Properties predicted by machine learning for materials that may not exist (not calculations).

Formula  Symmetry  Method  Longitudinal sound speed [km/s]
BiYB2S6  P21/m  ML-r2SCAN+rVV10  4.15
BaPt2In3  Cmcm, No. 63  ML-DFT-r2SCAN  3.49
SrSn2Au2N4F24  Cc  ML-DFT-r2SCAN  2.49
AlCoIr6  P-1, No. 2  ML-DFT-r2SCAN  5.26
Ti2AlNi3Au2  P321, No. 150  ML-DFT-r2SCAN  4.91
Sr2Ni3Fe2  C2/m, No. 12  ML-DFT-r2SCAN  4.22
Si4Ge2Pd3Se18  Cmcm, No. 63  ML-r2SCAN+rVV10  2.92
YAg2Ga4  I4/mmm  ML-DFT-r2SCAN  4.21